{"compound": "Te-Se-As-Ga glass (38 at.% Se, 20 at.% As and 3 at.% Ga, balance Te)", "method": "ML-r²SCAN+D3", "remark": "a learned potential made the glass", "energy of formation per atom [eV per atom]": 0.02}
{"compound": "lithium magnesium selenide (Li6MgSe4)", "space_group": "P-42m", "method": "ML-DFT (r2SCAN)", "electronic dielectric constant": 4.08}
{"compound": "ScZrRh2", "space_group": "P4/mmm", "method": "ML-DFT (r2SCAN)", "predicted band-gap energy [eV]": 0.00}
{"compound": "β-AlGaO3/β-Al0.75In0.5Ga0.75O3 on β-Al0.5Ga1.5O3(010)", "method": "an ML model of a dielectric-dependent hybrid with spin–orbit coupling", "remark": "this method failed a lab check", "valence band step from β-Al0.75In0.5Ga0.75O3 to β-AlGaO3 [eV]": -0.09}
{"compound": "Cs12Li5BiCuV5Po24", "space_group": "P1", "system": "neutral Va_Li center, Li-rich", "method": "ML-r²SCAN+rVV10", "E_f [eV]": 2.19}
{"compound": "chromium arsenide (Cr3As7)", "space_group": "Im-3m", "method": "ML-DFT (r2SCAN)", "K0 [GPa]": 90}
{"compound": "copper(110) contact to ML bismuth oxybromide", "method": "ML-r²SCAN+rVV10", "unrelaxed separation energy per unit area [J m-2]": 0.55}
{"compound": "arsenic(0001) contact to ML platinum ditelluride", "method": "ML-r²SCAN+rVV10 with HSE06 band edges", "remark": "this method failed a lab check", "n-SBH [eV]": 0.44}